Output of a DFT surrogate for real and hypothetical materials (not first-principles results):

compound	symmetry	system	method	remark	result
Y<sub>5</sub>Ge<sub>3</sub>C	P6<sub>3</sub>/mcm, no. 193	-	ML-PBEsol	-	shear modulus 47.5 GPa
amorphous Zr<sub>x</sub>Hf<sub>1−x</sub>O<sub>2</sub> (x = 0.7) gate dielectric on GaP	-	-	ML-r2SCAN with hybrid band edges	a learned potential made the glass; this method failed a lab check	electron injection barrier 1.08 eV
LaGdCuGeO6	P-1	-	ML-r2SCAN+U, with HSE06's ε∞	-	ε<sub>s</sub> 18.2
CaAgSb	Pnma, no. 62	lithium-on-calcium substitution (LiCa)	ML-r2SCAN with HSE06 band edges	further charges may be stable	acceptor ionization energy (0/-1) 0.01 eV
amorphous Si11S5Se66Te18	-	-	an ML model of a learned potential	-	volumetric mass density 4.07 g/cc
AlGaPd<sub>2</sub>Pt<sub>3</sub>	P-1, no. 2	migration of the palladium interstitial, path: the easiest	ML-r2SCAN on a learned potential's paths	-	activation barrier for hopping 0.47 eV
Cs<sub>5</sub>Na<sub>10</sub>V<sub>6</sub>N<sub>15</sub>	R-3, no. 148	-	ML-r2SCAN	-	bulk elastic modulus 53 GPa
orthorhombic CsPbBr<sub>3</sub> (010) with a cubic LiBr (110) overlayer	-	-	ML-r2SCAN+rVV10 with HSE06 band edges	-	valence band offset (LiBr relative to CsPbBr<sub>3</sub>) -1.43 eV
Ba<sub>3</sub>NiRuUO<sub>9</sub>	P-3m1, no. 164	-	ML-r2SCAN	-	electron band mass 9.7 m₀
AlGaAs<sub>2</sub> (110)/YPt<sub>3</sub> interface	-	-	ML-r2SCAN	-	interfacial energy γ 0.23 J/m^2
Na<sub>3</sub>Cd<sub>3</sub>Fe<sub>2</sub>BO<sub>9</sub>	P-6, no. 174	-	ML-r2SCAN	without LO-TO splitting	highest phonon wavenumber at q = 0 (without LO–TO splitting) 1087 1/cm
film of RuAl (110) on YAlO<sub>3</sub> (010) (orthorhombic perovskite structure)	-	-	ML-r2SCAN+rVV10 with HSE06 band edges	-	E<sub>c</sub> − E<sub>F</sub> at the interface 3.89 eV
CaBr<sub>2</sub>(H<sub>2</sub>O)<sub>2</sub> (2L)	-	-	ML-r2SCAN+rVV10	this method failed a lab check	reversible work of separation per unit interface area 0.367 J/m^2
Bi(0001) on B-ended TiB2(0001) (aluminium diboride structure)	-	-	ML-r2SCAN+rVV10	this method failed a lab check	interfacial cleavage energy 1.45 J/m^2
CaHf<sub>2</sub>O<sub>5</sub>	Cmcm, no. 63	-	ML-HSE06	-	ε<sub>s</sub> 12.0
CaNi<sub>2</sub>Ag<sub>9</sub>	P6/mmm, no. 191	-	ML-r2SCAN	-	bulk elastic modulus 94 GPa
K<sub>6</sub>Bi<sub>2</sub>W<sub>2</sub>S<sub>11</sub>	R3, no. 146	-	ML-r2SCAN and r2SCAN+rVV10	-	high-frequency dielectric constant 4.96
melt-quenched amorphous Co–Ti (65 at.% Co and 35 at.% Ti)	-	-	ML-r2SCAN	a learned potential made the glass	formation energy per atom (E<sub>form</sub>) -0.11 eV/atom
NiZr5N4	Cmcm	-	ML-r2SCAN	-	estimated electronic band gap 0.00 eV
Ti<sub>9</sub>Ga<sub>2</sub>Ge<sub>2</sub>AuC<sub>4</sub>	P4/mmm, no. 123	-	ML-r2SCAN	-	enthalpy of formation -0.77 eV/atom
glassy Fe–B–N (52 at.% Fe, 38 at.% B and 10 at.% N)	-	-	ML-r2SCAN	a learned potential made the glass; the modulus is about 15% above a fully relaxed glass's	Young's modulus 220 GPa
film of tetragonal Ti<sub>3</sub>Ge (100) on rhombohedral Ir (01-12), fit 2	-	-	ML-r2SCAN+rVV10	this method failed a lab check	work of separation (WoS) 5.70 J/m^2
amorphous S25Ga27Si8Se40	-	-	ML-HSE06	a learned potential made the glass	estimated energy gap excluding band tails 2.73 eV
BaCrReO6	P312	-	ML-r2SCAN+U	-	hole effective mass m<sub>h</sub>* 5.5 m₀